Machine-learning estimates, not calculations

[ML-predicted r²SCAN+rVV10] Pm-3m SrTl(111) on Fm-3m Co2FeAl(100): ideal work of separation = 2.33 J/m^2
[ML-predicted r²SCAN+rVV10] Fm-3m VN(100) on Pnma ThSe2(100) (remark: this method failed a lab check: work of separation): ideal work of separation = 0.67 J/m^2
[ML-predicted r²SCAN+rVV10] TaN (11-20) (P-62m) deposited on tetragonal SrS2 (112) (remark: this method failed a lab check: work of separation): ideal work of separation = 0.95 J/m^2
[ML-predicted r²SCAN+rVV10] cubic Laves phase ScNi2 (111) deposited on tetragonal CuGaS2 (101) (remark: this method failed a lab check: work of separation): ideal work of separation = 2.51 J/m^2
[ML-predicted r²SCAN+rVV10] NiAl (110) on a ZnO (10−10) substrate (remark: this method failed a lab check: a work of adhesion's change between two substrates): ideal work of separation = 1.68 J/m^2
[ML-predicted r²SCAN+rVV10] tetragonal MoO2 (001) deposited on tetragonal ZnGeAs2 (100) (remark: this method failed a lab check: work of separation): ideal work of separation = 0.89 J/m^2
[ML-predicted r²SCAN+rVV10] Fm-3m Rb2SnCl6(110) on Cmcm InI(010): ideal work of separation = 0.19 J/m^2
[ML-predicted r²SCAN+rVV10] P42/mnm RuO2(110) on P6/mmm NbAu2(10-10): ideal work of separation = 4.25 J/m^2